Surrogate-model predictions

monoclinic ZrO2 (P21/c), vacancy of O next to a vacancy of Zr | surrogate HSE06 hybrid DFT | binding energy of the complex for neutral pair from neutral constituents (positive means attraction): 5.96 eV
rutile GeO2, S on the O site adjacent to B on the Ge site | ML-predicted HSE06 hybrid DFT | binding energy of the complex for (B_Ge–S_O)[+3] formed from B_Ge[-1] + S_O[+4] (positive means attraction): 3.62 eV
h-BN (P63/mmc), Be on B's site next to Sn on B's site | ML-predicted HSE06 hybrid DFT | binding energy of the complex for (Be_B–Sn_B)[-2] formed from Be_B[-1] + Sn_B[-1] (positive means attraction): -0.33 eV
polar orthorhombic HfO2 (Pca2_1), Be interstitial adjacent to Na on the Hf site | ML-predicted HSE06 hybrid DFT | binding energy of the complex for (Na_Hf–Be_i)[+1] formed from Na_Hf[-1] + Be_i[+2] (positive means attraction): 1.06 eV
diamond cubic Si (Fd-3m), Sb on Si's site next to Sr on Si's site | ML-predicted HSE06 hybrid DFT | binding energy of the complex for (Sb_Si–Sr_Si)[-1] formed from Sb_Si[+1] + Sr_Si[-2] (positive means attraction): 0.96 eV
corundum (Al2O3), S on the O site adjacent to N on the O site | surrogate HSE06 hybrid DFT | binding energy of the complex for (N_O–S_O)[+4] formed from N_O[+2] + S_O[+2] (positive means attraction): 1.02 eV
4H-SiC, Ge on the Si site adjacent to Be on the C site | surrogate HSE06 hybrid DFT | binding energy of the complex for (Be_C–Ge_Si)[+1] formed from Be_C[+1] + Ge_Si[0] (positive means attraction): 0.48 eV
anatase TiO2 (I4_1/amd), H interstitial adjacent to C on the Ti site | surrogate HSE06 hybrid DFT | binding energy of the complex for neutral pair from neutral constituents (positive means attraction): 0.95 eV
wurtzite ZnO (P6_3mc), Ni on the Zn site adjacent to In on the Zn site | ML-HSE06 hybrid DFT | binding energy of the complex for Fermi level at the valence band maximum (positive means attraction): -0.4 eV
beta-Ga2O3 (C2/m), interstitial Ga adjacent to Nb on the Ga site | ML-estimated HSE06 hybrid DFT | binding energy of the complex for Fermi level at the conduction band minimum (positive means attraction): 0.68 eV
zinc-blende InP, Ga on the P site adjacent to Ca on the In site | ML-estimated HSE06 hybrid DFT | binding energy of the complex for (Ca_In–Ga_P)[-1] formed from Ca_In[-1] + Ga_P[0] (positive means attraction): 0.19 eV
alpha-quartz SiO2 (P3221), Al on Si's site next to interstitial Li | surrogate HSE06 hybrid DFT | binding energy of the complex for (Al_Si–Li_i)[0] formed from Al_Si[-1] + Li_i[+1] (positive means attraction): 1.28 eV